Machine-learning estimates, not calculations

ML-r2SCAN+rVV10 predicts that Pnma YScO3(110) on R-3c IrF3(01-12) has a work per unit area to separate the interface into two free surfaces of 2.19 J/m^2.
ML-r2SCAN+rVV10 predicts that Cmcm CrB(010) on Fm-3m PbSe(100) (remark: this method failed a lab check: work of separation) has a work per unit area to separate the interface into two free surfaces of 2.24 J/m^2.
ML-r2SCAN+rVV10 predicts that Ti3AlN(100) on CsHgF3(100) (remark: this method failed a lab check: work of separation) has a work per unit area to separate the interface into two free surfaces of 3.72 J/m^2.
ML-r2SCAN+rVV10 predicts that Fe(110)/ZrO2(110) (polar orthorhombic hafnia type) (remark: this method failed a lab check: a work of adhesion's change between two substrates) has a reversible work per unit area to separate the interface into two free surfaces of 2.13 J/m^2.
ML-r2SCAN+rVV10 gives C2/m Nb6C5(110) on P63/m Nb3S4(11-20) a work per unit area to separate the interface into two free surfaces of 2.01 J/m^2.
ML-r2SCAN+rVV10 predicts that TaIr3(100) on NbPd3(001) has a work per unit area to separate the interface into two free surfaces of 6.99 J/m^2.
ML-r2SCAN+rVV10 gives Pd(111) on Fe2O3(0001) (remark: this method failed a lab check: work of separation) a work per unit area to separate the interface into two free surfaces of 2.08 J/m^2.
ML-r2SCAN+rVV10 predicts that YGe3(010) on SnF3(100) (remark: this method failed a lab check: work of separation) has a work per unit area to separate the interface into two free surfaces of 3.23 J/m^2.
ML-r2SCAN+rVV10 gives PdSb2(110) on Ir2Si(010) a work per unit area to separate the interface into two free surfaces of 2.68 J/m^2.
ML-r2SCAN+rVV10 predicts that Al(110) on Ca3AsN(100) (remark: this method failed a lab check: work of separation) has a work per unit area to separate the interface into two free surfaces of 1.66 J/m^2.
ML-r2SCAN+rVV10 predicts that NdGa2(0001) on FePt(100) has a work per unit area to separate the interface into two free surfaces of 4.01 J/m^2.
ML-r2SCAN+rVV10 gives Ti3Al(0001) on Bi2Te3(0001) (remark: this method failed a lab check: work of separation) a work per unit area to separate the interface into two free surfaces of 2.01 J/m^2.
ML-r2SCAN+rVV10 gives Fe2B(001) on AuSn(0001) a work per unit area to separate the interface into two free surfaces of 2.75 J/m^2.
ML-r2SCAN+rVV10 gives YPd3(111) on Er2O2Se(0001) (remark: this method failed a lab check: work of separation) a work per unit area to separate the interface into two free surfaces of 1.51 J/m^2.
ML-r2SCAN+rVV10 predicts that ScSb(100) on K2PtS2(011) (remark: this method failed a lab check: work of separation) has a work per unit area to separate the interface into two free surfaces of 0.35 J/m^2.
ML-r2SCAN+rVV10 predicts that LiPb(01-12) on Ta(100) has a work per unit area to separate the interface into two free surfaces of 2.1 J/m^2.
ML-r2SCAN+rVV10 gives MgAg(111) on CaO(100) (remark: this method failed a lab check: work of separation) a work per unit area to separate the interface into two free surfaces of 0.84 J/m^2.
ML-r2SCAN+rVV10 predicts that Co(0001)/CuAl2-type Ni2B(101) (remark: this method has passed no lab check, and failed one on pairs that react) has a reversible work per unit area to separate the interface into two free surfaces of 4.15 J/m^2.
ML-r2SCAN+rVV10 predicts that Ca2Ta2O7(110) on HfS3(001) has a work per unit area to separate the interface into two free surfaces of 0.29 J/m^2.
ML-r2SCAN+rVV10 gives V8N(100) on ScB12(110) a work per unit area to separate the interface into two free surfaces of 6.15 J/m^2.
ML-r2SCAN+rVV10 predicts that ZnTe(111)A on SrMg2As2(0001) has a work per unit area to separate the interface into two free surfaces of 0.69 J/m^2.
ML-r2SCAN+rVV10 predicts that Cs2S3(010) on BaWO4(112) has a work per unit area to separate the interface into two free surfaces of 0.51 J/m^2.
ML-r2SCAN+rVV10 predicts that Cu2O(110) on Ba3In2O6(001) has a work per unit area to separate the interface into two free surfaces of 1.61 J/m^2.
ML-r2SCAN+rVV10 predicts that CuAlS2(101) on Na2O(110) has a work per unit area to separate the interface into two free surfaces of 1.17 J/m^2.